Properties predicted by machine learning for known or invented materials (not simulated directly):

formula; space group; theory; cohesive energy [eV/atom]
Ba3YbNb2O9; P-3m1; ML-r2SCAN; 6.4
La₄Ti₃O₁₂; P-1, no. 2; ML-r2SCAN; 7.0
CeZnH₅; Imm2, no. 44; ML-r2SCAN; 2.7
NiMn₂S₃; Cmc2₁, no. 36; ML-r2SCAN; 4.2
H₂₆C₂₅N₄O₉; C222, no. 21; ML-r²SCAN+rVV10; 4.9
SbIrP₄; P2/m, no. 10; ML-r2SCAN; 4.2
Y₅Ti₃Al₃Rh₉Au₉; C2/m, no. 12; ML-r2SCAN; 5.1
ZrY₂Sc₂; P4/mbm, no. 127; ML-r2SCAN; 4.3
NbGaSb; Pnma, no. 62; ML-r2SCAN; 4.2
NiMnPdGe; F-43m, no. 216; ML-r2SCAN; 4.3
LaTi₃Cu₁₂Si₂; P-62m, no. 189; ML-r2SCAN; 4.3
YAsSe₄; P2₁/m, no. 11; ML-r²SCAN+rVV10; 3.9
Na₅F; Cm, no. 8; ML-r2SCAN; 2.0
LaGaAg2Sn2Pd2; Pm; ML-r²SCAN+rVV10; 4.2
Hf₃BiTe; P2₁/m, no. 11; ML-r2SCAN; 5.2
Co₂NiRhAl₄; R-3m, no. 166; ML-r2SCAN; 5.0
As₂Sb₃Se₉; P2₁/c, no. 14; ML-r²SCAN+rVV10; 3.0
K2CF6; I4/m; ML-r²SCAN+rVV10; 4.2
Hf₁₅SiO₃₂; P-4m2, no. 115; ML-r²SCAN+rVV10; 7.8
Sr9Re12C8N6; P312; ML-r2SCAN; 6.1
Ca3MnSi2Ge6O32; P4/n; ML-r²SCAN+rVV10; 4.9
Y₂Pt₅GaB₂; P4/mbm, no. 127; ML-r2SCAN; 6.1
Na₂PH; I4mm, no. 107; ML-r2SCAN; 2.4
Al₁₅In₆Co₁₀Si₉; P-6m2, no. 187; ML-r2SCAN; 4.2